Machine-learning estimates for materials that may not exist (not first-principles results):

We ran ML-r2SCAN+rVV10 on C18H15BrF3NO (P1) and found that its bulk modulus is 11.5 GPa. When ML BiOCl in contact with TiC(100) is calculated with ML-r2SCAN+rVV10, the unrelaxed work of separation is 0.33 J/m². When Cu(001)/orthorhombic perovskite-structured CaTiO3(001) is calculated with ML-r2SCAN+rVV10 with HSE06 band edges, the electron barrier is 0.22 eV. When ML PtTe2 in contact with ZrSiSe is calculated with ML-r2SCAN+rVV10, the unrelaxed work of separation is 0.32 J/m².